Rough figures, taken from calculations and perturbed at random.

[approximate r²SCAN+rVV10] The energy per unit area to separate the interface into unrelaxed slabs for the PtTe–ML MoSSe (S side down) interface is about 0.25 J m⁻².
As for largely disordered AgRe/a-ZrO$_2$, with 7 interfacial O atoms per nm² (remark: a learned potential made the glass), the work per unit area to separate the interface without relaxation with approximate r2SCAN comes out at about 2.5 J m⁻².
Density functional theory with approximate r²SCAN+rVV10 puts the energy per unit area to separate the interface into unrelaxed slabs for monolayer PdSe2 on Os(10-10) (remark: the sheet didn't stay whole) at about 5.0 J m⁻².
Approximate r2SCAN work per unit area to separate the interface without relaxation for crystalline HfScN$_2$/a-ZrO$_2$, with 7 interfacial O atoms per nm² (remark: a learned potential made the glass): 5.51 J m⁻².
The approximate r2SCAN result for the work per unit area to separate the interface without relaxation of Sc3Nb on amorphous HfO2 (remark: a learned potential made the glass) is 3.9 J m⁻².
When crystalline Ti3Hf on amorphous Al2O3 (remark: a learned potential made the glass) is treated with approximate r2SCAN, the work per unit area to separate the interface without relaxation is about 4.3 J m⁻².
The energy per unit area to separate the interface into unrelaxed slabs obtained with approximate r²SCAN+rVV10 for the Cr (110)–ML PtS$_2$ interface is 2.9 J m⁻².
For crystalline V$_3$Zr/a-HfSiO$_4$, with 2 interfacial O atoms per nm² (remark: a learned potential made the glass), we find the approximate r2SCAN work per unit area to separate the interface without relaxation to be 2.63 J m⁻².
In the case of the Zn (0001)–ML HfSe$_2$ interface, the energy per unit area to separate the interface into unrelaxed slabs from approximate r²SCAN+rVV10 is about 0.5 J m⁻².
